ML estimates for possibly hypothetical materials:

BeGaSbTe [Pna21] by ML-r2SCAN → ε∞ 10.2
In0.375Ga0.625As0.4375P0.5625/In0.25Al0.75As on GaAs(001) by ML-HSE06 + spin-orbit coupling (remark: this method failed a lab check) → CBM of In0.25Al0.75As relative to In0.375Ga0.625As0.4375P0.5625 0.20 eV